Output of a DFT surrogate for materials that may not exist:

[ML-r2SCAN] ZrPt2GeGa (space group I-4m2, no. 119): compression modulus = 164 GPa
[ML-r²SCAN+rVV10] I41/amd Mg2NF(001) with an I4/mmm Na2HgO2(001) overlayer (remark: this method failed a lab check): work of separation W_sep = 0.72 J/m2
[ML-r2SCAN] LuMgCo3Si3 (space group Ibam, no. 72): E_form = -0.51 eV per atom
[ML-r2SCAN] Zn3Hg3TeSe2S3 (space group Cc, no. 9): E_form = -0.53 eV per atom
[ML-r2SCAN] Li4CaO (space group P3m1), (01-11) surface: WF = 2.75 eV
[ML-r²SCAN+rVV10] Zn3Cu3SiSnAs8 (space group Pmna, no. 53): shear modulus = 33.5 GPa
[ML-r²SCAN+rVV10] monolayer Bi2Te3 on Cd(0001): unrelaxed work of adhesion = 0.47 J/m2
[ML-r²SCAN with hybrid band edges] Sc0.5Si0.5O0.7N0.7 deposited on SiGe (remark: a learned potential made the glass; this method failed a lab check): conduction band offset Ec(Sc0.5Si0.5O0.7N0.7) − Ec(SiGe) = 1.88 eV